Learned estimates of DFT results for possibly hypothetical materials

Task: estimate the ML-r2SCAN, with HSE06's ε∞ result for bismuth iron oxide (Bi2Fe2O5) in #62.
Answer: static dielectric constant 26